Estimates for ideal, clean interfaces

Q: What does surrogate r²SCAN+rVV10 give for a film of B₁₃C₂ (0001) on ZrRh₃ (111)?
A: The W_sep is 5.6 J m-2.